# Learned estimates of DFT results for materials that may not exist (not simulated directly)

According to ML-DFT-r2SCAN, Ca3Hf16ScFe20 [Cmme] has a bulk modulus of 98 GPa.
At the ML-DFT-r2SCAN level, tetragonal Ag$_{2}$CdSiO$_{4}$ [No. 82] shows a bulk modulus of 101 GPa.
At the ML-DFT-r2SCAN level, tetragonal VTi$_{3}$Mg$_{2}$ [No. 123] shows a bulk modulus of 79 GPa.
At the ML-DFT-r2SCAN level, hexagonal Mo$_{3}$SiC$_{2}$ [No. 194] shows a bulk modulus of 272 GPa.